junction between InxGa1−xP (x = 0.25) and InxGa1−xP (x = 0.125) on a (001) GaAs substrate by ML-HSE06+SOC (remark: this method failed a lab check) -> valence-band offset (In0.25Ga0.75P minus In0.125Ga0.875P) -0.06 eV
junction between InAs and In0.625Al0.375As0.5625P0.4375 on a (001) In0.5Ga0.5As substrate by ML-HSE06+SOC (remark: this method failed a lab check) -> valence-band offset (InAs minus In0.625Al0.375As0.5625P0.4375) 0.50 eV
Zn0.0625Cd0.9375Te/Zn0.1875Cd0.8125Te on CdTe(001) by ML-HSE06+SOC (remark: this method failed a lab check) -> valence-band offset (Zn0.0625Cd0.9375Te minus Zn0.1875Cd0.8125Te) -0.02 eV
junction between Zn0.625Mg0.375S0.875Te0.125 and HgxZn1−xS (x = 0.5) on a (001) GaAs substrate by ML-HSE06+SOC (remark: this method failed a lab check) -> valence-band offset (Zn0.625Mg0.375S0.875Te0.125 minus Hg0.5Zn0.5S) 0.04 eV
junction between ZnxCd1−xSe (x = 0.4375) and InxGa1−xP (x = 0.9375) on a (001) Zn0.375Cd0.625Se substrate by ML-HSE06+SOC (remark: this method failed a lab check) -> valence-band offset (Zn0.4375Cd0.5625Se minus In0.9375Ga0.0625P) -0.40 eV
junction between InxAl1−xAs (x = 0.3125) and Al0.25Ga0.75As0.9375P0.0625 on a (110) GaAs substrate by ML-HSE06+SOC (remark: this method failed a lab check) -> valence-band offset (In0.3125Al0.6875As minus Al0.25Ga0.75As0.9375P0.0625) -0.04 eV
junction between In0.1875Ga0.8125As0.125Sb0.875 and GaAs1−xSbx (x = 0.6875) on a (001) InP substrate by ML-HSE06+SOC (remark: this method failed a lab check) -> valence-band offset (In0.1875Ga0.8125As0.125Sb0.875 minus GaAs0.3125Sb0.6875) 0.25 eV
junction between AlAs and Hg0.5Zn0.375Cd0.125Se on a (001) GaAs substrate by ML-HSE06+SOC (remark: this method failed a lab check) -> valence-band offset (AlAs minus Hg0.5Zn0.375Cd0.125Se) -0.15 eV
junction between HgxMg1−xS (x = 0.5625) and In0.8125Ga0.1875As0.5625P0.4375 on a (001) InP substrate by ML-HSE06+SOC (remark: this method failed a lab check) -> valence-band offset (Hg0.5625Mg0.4375S minus In0.8125Ga0.1875As0.5625P0.4375) -0.98 eV
junction between In0.9375Al0.0625As0.5625P0.4375 and ZnS0.25Se0.5625Te0.1875 on a (001) GaP0.875Sb0.125 substrate by ML-HSE06+SOC (remark: this method failed a lab check) -> valence-band offset (In0.9375Al0.0625As0.5625P0.4375 minus ZnS0.25Se0.5625Te0.1875) 0.69 eV
junction between MgSe and In0.8125Al0.1875As0.75P0.25 on a (001) InP substrate by ML-HSE06+SOC (remark: this method failed a lab check) -> valence-band offset (MgSe minus In0.8125Al0.1875As0.75P0.25) -1.70 eV
junction between Si1−xGex (x = 0.875) and Si0.875Ge0.09375Sn0.03125 on a (110) Nb substrate by ML-HSE06+SOC (remark: this method failed a lab check) -> valence-band offset (Si0.125Ge0.875 minus Si0.875Ge0.09375Sn0.03125) 0.39 eV
junction between InxAl1−xSb (x = 0.125) and GaAs on a (110) GaAs0.1875Sb0.8125 substrate by ML-HSE06+SOC (remark: this method failed a lab check) -> valence-band offset (In0.125Al0.875Sb minus GaAs) 0.24 eV
GaAs0.0625Sb0.9375/Al0.6875Ga0.3125Sb on InP(001) by ML-HSE06+SOC (remark: this method failed a lab check) -> valence-band offset (GaAs0.0625Sb0.9375 minus Al0.6875Ga0.3125Sb) 0.26 eV
junction between InxAl1−xP (x = 0.375) and AlxGa1−xAs (x = 0.1875) on a (001) InP substrate by ML-HSE06+SOC (remark: this method failed a lab check) -> valence-band offset (In0.375Al0.625P minus Al0.1875Ga0.8125As) -0.62 eV
In0.875Ga0.125As/In0.375Ga0.625As on InP(110) by ML-HSE06+SOC (remark: this method failed a lab check) -> valence-band offset (In0.875Ga0.125As minus In0.375Ga0.625As) 0.11 eV
junction between InxGa1−xAs (x = 0.375) and AlxGa1−xAs (x = 0.1875) on a (001) GaAs substrate by ML-HSE06+SOC (remark: this method failed a lab check) -> valence-band offset (In0.375Ga0.625As minus Al0.1875Ga0.8125As) 0.26 eV
junction between ZnSe and InxGa1−xP (x = 0.4375) on a (001) Hg0.3125Mg0.6875S substrate by ML-HSE06+SOC (remark: this method failed a lab check) -> valence-band offset (ZnSe minus In0.4375Ga0.5625P) -0.43 eV
junction between AlP1−xSbx (x = 0.625) and In0.375Al0.375Ga0.25As on a (001) GaSb substrate by ML-HSE06+SOC (remark: this method failed a lab check) -> valence-band offset (AlP0.375Sb0.625 minus In0.375Al0.375Ga0.25As) 0.05 eV
In0.5625Al0.1875Ga0.25As/In0.625Ga0.375As on Al0.5Ga0.5Sb(001) by ML-HSE06+SOC (remark: this method failed a lab check) -> valence-band offset (In0.5625Al0.1875Ga0.25As minus In0.625Ga0.375As) -0.08 eV
junction between GaAs1−xSbx (x = 0.0625) and Ge on a (110) Al0.375Ga0.625As substrate by ML-HSE06+SOC (remark: this method failed a lab check) -> valence-band offset (GaAs0.9375Sb0.0625 minus Ge) -0.48 eV
junction between AlxGa1−xSb (x = 0.3125) and HgxMg1−xS (x = 0.6875) on a (001) CdS substrate by ML-HSE06+SOC (remark: this method failed a lab check) -> valence-band offset (Al0.3125Ga0.6875Sb minus Hg0.6875Mg0.3125S) 1.63 eV
junction between InxGa1−xAs (x = 0.5) and Zn0.25Cd0.4375Mg0.3125Se on a (001) GaAs0.375Sb0.625 substrate by ML-HSE06+SOC (remark: this method failed a lab check) -> valence-band offset (In0.5Ga0.5As minus Zn0.25Cd0.4375Mg0.3125Se) 1.12 eV
junction between In0.375Ga0.625As0.75P0.25 and InAs1−xPx (x = 0.8125) on a (001) AlAs0.9375P0.0625 substrate by ML-HSE06+SOC (remark: this method failed a lab check) -> valence-band offset (In0.375Ga0.625As0.75P0.25 minus InAs0.1875P0.8125) 0.16 eV
junction between AlxGa1−xSb (x = 0.125) and AlxGa1−xSb (x = 0.0625) on a (001) In0.75Al0.25As substrate by ML-HSE06+SOC (remark: this method failed a lab check) -> valence-band offset (Al0.125Ga0.875Sb minus Al0.0625Ga0.9375Sb) -0.03 eV
junction between HgxZn1−xS (x = 0.625) and InxAl1−xAs (x = 0.0625) on a (001) InP substrate by ML-HSE06+SOC (remark: this method failed a lab check) -> valence-band offset (Hg0.625Zn0.375S minus In0.0625Al0.9375As) -0.44 eV
junction between In0.5Ga0.5As0.5625Sb0.4375 and In0.75Al0.25As0.75Sb0.25 on a (001) InAs substrate by ML-HSE06+SOC (remark: this method failed a lab check) -> valence-band offset (In0.5Ga0.5As0.5625Sb0.4375 minus In0.75Al0.25As0.75Sb0.25) 0.21 eV
junction between GaAs1−xSbx (x = 0.25) and AlxGa1−xAs (x = 0.3125) on a (001) In0.375Al0.625As substrate by ML-HSE06+SOC (remark: this method failed a lab check) -> valence-band offset (GaAs0.75Sb0.25 minus Al0.3125Ga0.6875As) 0.33 eV
junction between InxAl1−xN (x = 0.25) and In0.125Al0.125Ga0.75N on a (0001) AlN substrate by ML-HSE06+SOC (remark: this method failed a lab check) -> valence-band offset (In0.25Al0.75N minus In0.125Al0.125Ga0.75N) -0.28 eV
junction between InAs and HgxCd1−xSe (x = 0.6875) on a (110) InP substrate by ML-HSE06+SOC (remark: this method failed a lab check) -> valence-band offset (InAs minus Hg0.6875Cd0.3125Se) 0.26 eV
In0.3125Al0.6875P/MgS0.8125Se0.1875 on InP(001) by ML-HSE06+SOC (remark: this method failed a lab check) -> valence-band offset (In0.3125Al0.6875P minus MgS0.8125Se0.1875) 1.57 eV
junction between GaAs1−xSbx (x = 0.5) and In0.4375Al0.375Ga0.1875P on a (110) InP substrate by ML-HSE06+SOC (remark: this method failed a lab check) -> valence-band offset (GaAs0.5Sb0.5 minus In0.4375Al0.375Ga0.1875P) 0.86 eV